Predictions of a model fitted to DFT:

With ML-r2SCAN+rVV10 with HSE06 band edges, we obtain for hexagonal Dy(10-10) on monoclinic Ba<sub>2</sub>Bi<sub>2</sub>O<sub>5</sub>(011) (remark: this method failed a lab check; 4f levels left out) an electron barrier of 0.15 eV.
With ML-r2SCAN+rVV10, we obtain for Cu<sub>3</sub>Au(111)/Mo-ended A15-structured Mo<sub>3</sub>Si(001) (remark: this method failed a lab check) a work of separation of 3.23 J/m².
Calculations on a (230)-oriented NaLiMgTiTe<sub>4</sub> surface in Pc with ML-r2SCAN+rVV10 yield a surface energy of 0.32 J/m².
Calculations on a (20-1)-oriented ordered LiGaSe<sub>1.5</sub>S<sub>0.5</sub> surface in C2 (from the bulk band edges) with ML-r2SCAN+rVV10 yield an ionization potential of 6.22 eV.